Machine-learning estimates, not calculations

zinc-blende GaAs (space group F-43m), complex of Hf at a Ga site and substitutional Li on the Ga sublattice; ML-estimated HSE06; binding energy (positive if they attract) (between neutral defects): 1.69 eV
wurtzite AlN, Ba on Al's site next to interstitial Na; surrogate HSE06; binding energy at E_F = the conduction band's bottom: 0.8 eV
α-quartz SiO2, Be on Si's site next to N on O's site; estimated HSE06; binding energy (positive if they attract) (Be_Si(+1) + N_O(+1) → Be_Si–N_O(+2)): 4.27 eV
3C-SiC, nearest-neighbour pair of Ge occupying one Si site and the V_Si defect; ML-predicted HSE06; binding energy (positive if they attract) (Ge_Si(0) + v_Si(0) → Ge_Si–v_Si(0)): -0.03 eV
diamond-cubic Ge (space group Fd-3m), complex of Ga at a Ge site and a Ni_Ge substitution; surrogate HSE06; binding energy (positive if they attract) (between neutral defects): 0.24 eV
alpha-Al2O3 (space group R-3c), Y at a site normally held by Al directly beside a single Mn interstitial; estimated HSE06; E_B (neutral): 0.35 eV
β-Ga2O3, Cd_Ga-Y_Ga pair; ML-predicted HSE06; charge-conserving binding energy for Cd_Ga(0) + Y_Ga(0) → Cd_Ga–Y_Ga(0): 0.06 eV
HfSiO4 (space group I41/amd), nearest-neighbour pair of a single Ti atom replacing Hf and the Ge_Hf substitutional defect; ML-predicted HSE06; binding energy for E_F pinned at the conduction band's bottom: -0.89 eV
C (space group Fd-3m), C interstitial paired with interstitial N; ML-estimated HSE06; energy released by the reaction C_i(0) + N_i(0) → C_i–N_i(0): 4.86 eV
wurtzite GaN (space group P63mc), As-on-N substitution with interstitial O as its nearest neighbour; ML-estimated HSE06; binding energy (positive if they attract) (As_N(0) + O_i(0) → As_N–O_i(0)): 0.08 eV
InGaZnO4 (space group P2/m), P on In's site next to Y on In's site, an ordered alloy; estimated HSE06; binding energy (positive if they attract) (Fermi level at the valence band's top): 0.24 eV
zinc-blende SiGe, complex of aluminum on the germanium site and platinum in place of one germanium atom, an ordered alloy; ML-HSE06; charge-conserving binding energy for Al_Ge(-1) + Pt_Ge(0) → Al_Ge–Pt_Ge(-1): 0.19 eV
silicon, nearest-neighbour configuration of the Al-on-Si substitution and K at an interstitial site; estimated HSE06; neutral-state association energy: 1.73 eV
α-quartz GeO2, complex of Si in place of one Ge atom and interstitial Co; surrogate HSE06; stabilization energy of the pair in Si_Ge(0) + Co_i(-1) → Si_Ge–Co_i(-1): 0.25 eV
monoclinic HfO2, first-neighbour pair formed by one As atom in place of a host Hf atom and C at a site normally held by O; estimated HSE06; binding energy (positive if they attract) (As_Hf(+1) + C_O(+4) → As_Hf–C_O(+5)): 1.4 eV
Cu2O (space group Pn-3m), Ca on Cu's site next to P on Cu's site; estimated HSE06; binding energy for all-neutral constituents: 0.63 eV
β-Si3N4, complex of a C_N substitution and an extra, interstitial carbon atom; estimated HSE06; binding energy (positive if they attract) (C_N(-1) + C_i(-2) → C_N–C_i(-3)): -0.62 eV
wurtzite ZnO, Ge-on-Zn substitution as a nearest neighbour of Si at a site normally held by O; ML-HSE06; binding energy (positive if they attract) (Fermi level at mid-gap): 0.81 eV
bixbyite In2O3, F substituting for O adjacent to Sr on the In sublattice; ML-estimated HSE06; binding energy when E_F lies at the conduction band's bottom: 0.76 eV
bulk 2H-WS2, Ta_W-Ni_i pair; ML-HSE06; stabilization energy of the pair in Ta_W(-1) + Ni_i(+1) → Ta_W–Ni_i(0): 0.58 eV
monoclinic ZrO2, nearest-neighbor pair of Ti on the Zr site and Cu substituting for Zr; ML-estimated HSE06; charge-neutral pair binding energy: 0.33 eV
zinc-blende BAs, substitutional Nb on the B site immediately neighbouring the Na_i defect; surrogate HSE06; binding energy of the complex formed via Nb_B(0) + Na_i(+1) + e⁻ → Nb_B–Na_i(0): 0.51 eV